Co2InAlO6 (P-1), T/K = 300 | ML-r²SCAN+U | isotopically pure lattice thermal conductivity 20.4 W/(m K)